Estimates for ideal, clean interfaces

Q: What does surrogate r²SCAN+rVV10 give for I4/mmm Bi2O2Te(103) on Cmc21 Sr2Nb2O7(010)?
A: The work of separation is 0.5 J m-2.

Task: estimate the surrogate r²SCAN+rVV10 result for CoAl(110) on Ta2O5(111) (B-type pentoxide structure) (remark: this method failed a lab check: a work of adhesion's change between two substrates).
Answer: work of separation 1.3 J m-2

Task: estimate the surrogate r²SCAN+rVV10 result for the cubic RbI(100)/hexagonal Li$_3$P(0001) interface.
Answer: work of separation 0.3 J m-2

Q: What does surrogate r²SCAN+rVV10 give for the orthorhombic CaAg(001)/tetragonal MoSi$_2$(001) interface?
A: The work of separation is 2.2 J m-2.

Q: What does surrogate r²SCAN+rVV10 give for Re(0001) on HfO2(001) (baddeleyite structure) (remark: this method failed a lab check: a work of adhesion's change between two substrates)?
A: The work of separation is 1.6 J m-2.

Q: What does surrogate r²SCAN+rVV10 give for the orthorhombic ZrSi(010)/orthorhombic Ir$_2$Si(100) interface?
A: The work of separation is 4.4 J m-2.

Task: estimate the surrogate r²SCAN+rVV10 result for the tetragonal Mo$_3$B$_2$(100)/tetragonal HfH$_2$(101) interface.
Answer: work of separation 3.5 J m-2

Q: What does surrogate r²SCAN+rVV10 give for the tetragonal SnO$_2$(100)/cubic Li$_2$Te(111) interface?
A: The work of separation is 0.7 J m-2.

Q: What does surrogate r²SCAN+rVV10 give for Ca(111)/corundum-type Al$_2$O$_3$(11$\bar{2}$0) (remark: this method failed a lab check: a work of adhesion's change between two substrates)?
A: The work of separation is 1.4 J m-2.

Q: What does surrogate r²SCAN+rVV10 give for the orthorhombic Na$_3$AgO$_2$(001)/orthorhombic BaI$_2$(100) interface?
A: The work of separation is 0.3 J m-2.

Task: estimate the surrogate r²SCAN+rVV10 result for the hexagonal Hf(10$\bar{1}$0)/MAX-phase Ti$_2$GaN(10$\bar{1}$1) interface.
Answer: work of separation 3.6 J m-2

Task: estimate the surrogate r²SCAN+rVV10 result for Fm-3m Ag(111) on Pm-3m Cu3Au(110).
Answer: work of separation 2.4 J m-2

Task: estimate the surrogate r²SCAN+rVV10 result for Pm-3n Nb3Sn(110) on Fm-3m Au(111).
Answer: work of separation 4.2 J m-2

Q: What does surrogate r²SCAN+rVV10 give for the orthorhombic SrZrO$_3$(010)/tetragonal Cu$_2$CdSnS$_4$(001) interface?
A: The work of separation is 0.9 J m-2.

Task: estimate the surrogate r²SCAN+rVV10 result for the WC-type ZrTe(10$\bar{1}$0)/tetragonal Ta$_2$B(101) interface.
Answer: work of separation 2 J m-2

Q: What does surrogate r²SCAN+rVV10 give for the orthorhombic TlAgTe(001)/rhombohedral Sb$_2$Te$_2$Se(0001) interface?
A: The work of separation is 0.2 J m-2.